formula & space group & system & method & formation energy E$_f$ [eV] \\
\hline
monoclinic YCu$_2$As$_2$O$_4$Te$_2$ & C2/m, #12 & neutral oxygen vacancy (V$_{\mathrm{O}}$), O-rich chemical potentials & ML-DFT-r2SCAN & 3.76 \\
tetragonal CdRhBi$_2$ & I$\bar{4}$2d, #122 & neutral cadmium vacancy (V$_{\mathrm{Cd}}$), Cd-rich chemical potentials & ML-DFT-r2SCAN & 0.77 \\
orthorhombic TbBO$_2$Se & Cmc2$_1$, #36 & neutral terbium vacancy (V$_{\mathrm{Tb}}$), Tb-rich chemical potentials & ML-DFT-r2SCAN & 10.11 \\
cubic PbS$_2$ (lead(IV) sulfide) & Pa$\bar{3}$, #205 & neutral lead vacancy (V$_{\mathrm{Pb}}$), Pb-rich chemical potentials & ML-DFT-r2SCAN & 0.99 \\
orthorhombic HfGe$_2$O$_6$ & Pbcn, #60 & neutral oxygen vacancy (V$_{\mathrm{O}}$), O-rich chemical potentials & ML-DFT-r2SCAN & 4.87 \\
monoclinic NiCoAs$_2$S$_2$ & P2$_1$, #4 & neutral sulfur vacancy (V$_{\mathrm{S}}$), S-rich chemical potentials & ML-DFT-r2SCAN & 2.34 \\
SrCaMnSe3 & Cmcm & neutral Se vacancy, Se-rich & ML-DFT-r2SCAN & 4.01 \\
Al9As8N & P1 & neutral N vacancy, N-rich & ML-DFT-r2SCAN & 4.22 \\
orthorhombic AgGePS & Pca2$_1$, #29 & neutral germanium vacancy (V$_{\mathrm{Ge}}$), Ge-rich chemical potentials & ML-DFT-r2SCAN & 2.18 \\
hexagonal CeY$_6$SbAu$_2$F$_{20}$ & P$\bar{6}$m2, #187 & neutral yttrium vacancy (V$_{\mathrm{Y}}$), Y-rich chemical potentials & ML-r2SCAN+rVV10 & 6.24 \\
hexagonal K$_3$BSe$_3$ & P6$_3$/m, #176 & neutral potassium vacancy (V$_{\mathrm{K}}$), K-rich chemical potentials & ML-DFT-r2SCAN & 3.43 \\
orthorhombic Sr$_2$Pa$_2$O$_7$ & Cmmm, #65 & neutral oxygen vacancy (V$_{\mathrm{O}}$), O-rich chemical potentials & ML-DFT-r2SCAN & 6.12 \\
orthorhombic ScCoO$_4$ & Pbam, #55 & neutral oxygen vacancy (V$_{\mathrm{O}}$), O-rich chemical potentials & ML-DFT-r2SCAN & 0.65 \\
SrCaSn & Pnma & neutral Ca vacancy, Ca-rich & ML-r2SCAN+rVV10 & 2.54 \\
orthorhombic BiCl$_3$ (bismuth chloride) & Pnma, #62 & neutral bismuth vacancy (V$_{\mathrm{Bi}}$), Bi-rich chemical potentials & ML-r2SCAN+rVV10 & 6.05 \\
trigonal Ti$_{10}$Ga$_6$C & P$\bar{3}$1m, #162 & neutral gallium vacancy (V$_{\mathrm{Ga}}$), Ga-rich chemical potentials & ML-DFT-r2SCAN & 3.09 \\
triclinic ordered TiGe$_{0.25}$Si$_{1.75}$ & P$\bar{1}$, #2 & neutral silicon vacancy (V$_{\mathrm{Si}}$), Si-rich chemical potentials & ML-DFT-r2SCAN & 0.84 \\
trigonal Ca$_4$Zn$_2$Sb$_2$S$_3$ & P$\bar{3}$m1, #164 & neutral sulfur vacancy (V$_{\mathrm{S}}$), S-rich chemical potentials & ML-r2SCAN+rVV10 & 5.27 \\
rhombohedral CsRhGeSeS$_3$ & R$\bar{3}$, #148 & neutral germanium vacancy (V$_{\mathrm{Ge}}$), Ge-rich chemical potentials & ML-DFT-r2SCAN & 2.65 \\
monoclinic Hf$_3$CdB$_4$Bi & Cc, #9 & neutral boron vacancy (V$_{\mathrm{B}}$), B-rich chemical potentials & ML-DFT-r2SCAN & 2.38 \\
orthorhombic InSb(Nb$_2$O$_7$)$_2$ & Pna2$_1$, #33 & neutral indium vacancy (V$_{\mathrm{In}}$), In-rich chemical potentials & ML-DFT-r2SCAN & 8.83 \\
cubic Ca$_7$Pd$_{17}$ & P$\bar{4}$3m, #215 & neutral palladium vacancy (V$_{\mathrm{Pd}}$), Pd-rich chemical potentials & ML-DFT-r2SCAN & 0.31 \\
hexagonal TaRuAg & P$\bar{6}$2m, #189 & neutral ruthenium vacancy (V$_{\mathrm{Ru}}$), Ru-rich chemical potentials & ML-DFT-r2SCAN & 2.32 \\
triclinic Y$_3$MnHO$_7$ & P$\bar{1}$, #2 & neutral oxygen vacancy (V$_{\mathrm{O}}$), O-rich chemical potentials & ML-DFT-r2SCAN & 2.63 \\
tetragonal Ti$_2$PdAu & P4/mmm, #123 & neutral gold vacancy (V$_{\mathrm{Au}}$), Au-rich chemical potentials & ML-DFT-r2SCAN & 2.36 \\
orthorhombic RaCd$_2$O$_3$ & Pmmn, #59 & neutral oxygen vacancy (V$_{\mathrm{O}}$), O-rich chemical potentials & ML-DFT-r2SCAN & 3.05 \\
hexagonal MnGe$_2$ & P6/mmm, #191 & neutral germanium vacancy (V$_{\mathrm{Ge}}$), Ge-rich chemical potentials & ML-DFT-r2SCAN & 0.64 \\
orthorhombic CaPd$_5$Ge$_2$ & Immm, #71 & neutral palladium vacancy (V$_{\mathrm{Pd}}$), Pd-rich chemical potentials & ML-DFT-r2SCAN & 1.28 \\
orthorhombic Hf$_7$Si & Amm2, #38 & neutral silicon vacancy (V$_{\mathrm{Si}}$), Si-rich chemical potentials & ML-DFT-r2SCAN & 3.15 \\
monoclinic Na$_2$HgSe$_2$ & C2/m, #12 & neutral selenium vacancy (V$_{\mathrm{Se}}$), Se-rich chemical potentials & ML-r2SCAN+rVV10 & 1.61 \\
Hg2SnSe4 & I-4 & neutral Se vacancy, Se-rich & ML-r2SCAN+rVV10 & 1.41 \\
rhombohedral KBa$_7$Bi$_3$Te$_3$ & R3, #146 & neutral potassium vacancy (V$_{\mathrm{K}}$), K-rich chemical potentials & ML-r2SCAN+rVV10 & 1.73 \\